Estimates for ideal, clean interfaces

[ML-predicted r2SCAN+rVV10] VB(001) (Cmcm) grown on TiSe2(0001) (P-3m1): work of separation (WoS) = 1.4 J/m²